Estimates for ideal, clean interfaces

- R-3m SrSn2As2(0001) on I4/mcm TiSb2(110): surrogate r2SCAN+rVV10 ideal work of separation (W_sep) 0.78 J m⁻²